Formula & Space group & System & Functional & Remark & Result \\
\hline
LaSi on top of GaN(000$\bar{1}$) & - & - & ML-r²SCAN & - & interface energy 0.44 J/m² \\
SrRuGa & P4/nmm, No. 129 & (001) slab & ML-r²SCAN & - & work function 2.37 eV \\
Pt(111) deposited on VC(001) (rock salt type) & - & - & ML-r²SCAN+rVV10 & this method failed a lab check & work of separation 2.98 J/m² \\
Na$_3$YV$_2$Se$_6$ & C2/m, No. 12 & - & ML-r²SCAN & - & hole mass 2.28 m_e \\
yttrium tantalate (YTaO$_4$) & P2/c, No. 13 & $\mathrm{Pd_{Ta}}$ defect & ML-r²SCAN with HSE06 band edges & further charges may be stable & transition level above valence band (0/-1) 1.99 eV \\
Ta$_6$NiFe$_2$ & P$\bar{6}$2m, No. 189 & - & ML-r²SCAN & - & formation energy -0.06 eV per atom \\
InSbO3 & Cm & - & ML-HSEsol & - & predicted band gap 3.15 eV \\
P63/mmc PdTe(10-10) on Cmcm TaB(010) & - & - & ML-r²SCAN+rVV10 & this method failed a lab check & work of separation 3.42 J/m² \\
BaSrNiF$_6$ & P4$_2$/mmc, No. 131 & - & ML-r²SCAN & - & formation energy -3.50 eV per atom \\
Ti$_4$InC & Cmcm, No. 63 & (021) slab & ML-r²SCAN & - & work function 3.92 eV \\
ordered Mg$_{0.875}$Zn$_{0.125}$ & Fm$\bar{3}$m, No. 225 & (110) slab & ML-r²SCAN & - & surface energy 0.73 J/m² \\
Cs$_3$AsSe$_4$ & Pnma, No. 62 & (001) slab & ML-r²SCAN+rVV10 & - & surface energy 0.26 J/m² \\
magnesium selenite (MgSeO$_3$) & Pnma, No. 62 & - & ML-r²SCAN and HSE06 & - & electronic permittivity 3.41 \\
Zn$_2$HgF$_5$ & P1, No. 1 & - & ML-HSE & - & predicted band gap 3.42 eV \\
SrLa$_2$Al$_2$Au$_4$ & Imm2, No. 44 & - & ML-r²SCAN & - & bulk modulus 72 GPa \\
Na$_2$LaNdTe$_4$ & Cm, No. 8 & $\mathrm{Fe_{Na}}$ defect & ML-HSE & further charges may be stable; 4f levels left out & transition level above valence band (+1/0) 1.08 eV \\